Estimates, from a fitted model

# ML-estimated melting point [kelvins]; ML-estimated modulus of rigidity [GPa]; ML-estimated volume per atom [Å³/atom]; ML-estimated formation enthalpy [eV atom⁻¹]; ML-estimated highest optical phonon frequency [cm⁻¹]
Ir$_2$Ho$_3$Br$_6$Cl$_9$: 789 8.2 28 -1.6 350
LaK$_3$Cl$_6$: 939 8.0 32 -2.4 247
LuBr$_3$ (lutetium bromide): 1227 9.2 33 -2.1 209
FeGa$_2$Sb: 920 43.6 17.7 -0.16 265
Cl$_9$CrHg$_2$Rb$_2$: 661 7.0 28 -1.4 357
MgK$_2$H$_3$Cl$_7$: 473 8.0 22 -1.6 1510
TlC$_3$Br$_{13}$: 322 4.40 32 -0.12 888
Te0.4Se0.6F4: 371 8.3 15.6 -1.8 724